# Learned estimates of DFT results

1. SnGa4 [Fmmm]: ML-r²SCAN resistivity–mean free path product along the best axis 7.1 ×10⁻¹⁶ Ω m²
2. La2NiSn2 [C2/m, no. 12]: ML-r²SCAN resistivity–mean free path product along the best axis 32.4 ×10⁻¹⁶ Ω m²
3. Ba3YAl20Fe3Co [I-4c2, no. 120]: ML-r²SCAN resistivity–mean free path product along the best axis 32.3 ×10⁻¹⁶ Ω m²
4. BaGa2 [Imm2, no. 44]: ML-r²SCAN resistivity–mean free path product along the best axis 42.8 ×10⁻¹⁶ Ω m²
5. V4Zn15Ni5Pt24 [Cmmm, no. 65]: ML-r²SCAN resistivity–mean free path product along the best axis 18.3 ×10⁻¹⁶ Ω m²
6. Zn2NbRu3 [Cmmm]: ML-r²SCAN resistivity–mean free path product along the best axis 9.2 ×10⁻¹⁶ Ω m²
7. Sr8Bi3Sb3 [C2]: ML-r²SCAN+rVV10 resistivity–mean free path product along the best axis 43.9 ×10⁻¹⁶ Ω m²
8. Zn3Nb3Al2 [Pmmm, no. 47]: ML-r²SCAN resistivity–mean free path product along the best axis 13.3 ×10⁻¹⁶ Ω m²
9. RhNb2As4 [C2/m, no. 12]: ML-r²SCAN resistivity–mean free path product along the best axis 16.1 ×10⁻¹⁶ Ω m²
10. Mn2CoTe6 [P42/mmc]: ML-r²SCAN+rVV10 resistivity–mean free path product along the best axis 21.7 ×10⁻¹⁶ Ω m²
11. Y10Sn4C3 [I4/mmm, no. 139]: ML-r²SCAN resistivity–mean free path product along the best axis 32.7 ×10⁻¹⁶ Ω m²
12. Sc3Zn5CoNi3 [P3m1, no. 156]: ML-r²SCAN resistivity–mean free path product along the best axis 15.9 ×10⁻¹⁶ Ω m²
13. ScY2Ir9 [I4/m, no. 87]: ML-r²SCAN resistivity–mean free path product along the best axis 13.5 ×10⁻¹⁶ Ω m²
14. Cr5NiRh6 [Immm]: ML-r²SCAN resistivity–mean free path product along the best axis 10.1 ×10⁻¹⁶ Ω m²
15. Zr3Nb9Ni7Mo3Pt5 [Imm2, no. 44]: ML-r²SCAN resistivity–mean free path product along the best axis 16.4 ×10⁻¹⁶ Ω m²
16. Mn3CoAg5Te3As3 [Cmmm]: ML-r²SCAN resistivity–mean free path product along the best axis 27.9 ×10⁻¹⁶ Ω m²
17. Ag8Zn3In2 [Cmmm, no. 65]: ML-r²SCAN resistivity–mean free path product along the best axis 10.6 ×10⁻¹⁶ Ω m²
18. NdMnGa3 [P-3m1, no. 164]: ML-r²SCAN resistivity–mean free path product along the best axis 22.1 ×10⁻¹⁶ Ω m²
19. Ba6SiO2 [C2/m, no. 12]: ML-r²SCAN+rVV10 resistivity–mean free path product along the best axis 64.2 ×10⁻¹⁶ Ω m²
20. Sn12Zr [I4/mmm, no. 139]: ML-r²SCAN resistivity–mean free path product along the best axis 12.9 ×10⁻¹⁶ Ω m²
21. La5Y2Mg [Fmm2, no. 42]: ML-r²SCAN resistivity–mean free path product along the best axis 21.7 ×10⁻¹⁶ Ω m²
22. Sr6GaCo18CuGe3Au3 [P1]: ML-r²SCAN resistivity–mean free path product along the best axis 22.1 ×10⁻¹⁶ Ω m²
23. Mn2Ni3Rh3 [Pmmm, no. 47]: ML-r²SCAN resistivity–mean free path product along the best axis 8.3 ×10⁻¹⁶ Ω m²
24. La5W2Pd [I4/mcm, no. 140]: ML-r²SCAN resistivity–mean free path product along the best axis 18.5 ×10⁻¹⁶ Ω m²
25. LaMnV2Sb2 [P63/mmc]: ML-r²SCAN resistivity–mean free path product along the best axis 25.0 ×10⁻¹⁶ Ω m²
26. Y3Hf3Ti3Co3Ir7 [R3m, no. 160]: ML-r²SCAN resistivity–mean free path product along the best axis 23.5 ×10⁻¹⁶ Ω m²
27. Mn4GaSi2Sn24Rh8 [Cm, no. 8]: ML-r²SCAN resistivity–mean free path product along the best axis 27.4 ×10⁻¹⁶ Ω m²
28. Ni13Ir8B8 [Cmce, no. 64]: ML-r²SCAN resistivity–mean free path product along the best axis 15.1 ×10⁻¹⁶ Ω m²
29. Ti2IrBi2 [I4/mmm, no. 139]: ML-r²SCAN resistivity–mean free path product along the best axis 10.4 ×10⁻¹⁶ Ω m²
30. Re3Ga9S2 [Immm, no. 71]: ML-r²SCAN resistivity–mean free path product along the best axis 24.5 ×10⁻¹⁶ Ω m²
31. Mn5V2Tc3Ru10 [P4mm]: ML-r²SCAN resistivity–mean free path product along the best axis 10.9 ×10⁻¹⁶ Ω m²
32. CaYFe10 [Pmmm, no. 47]: ML-r²SCAN resistivity–mean free path product along the best axis 11.7 ×10⁻¹⁶ Ω m²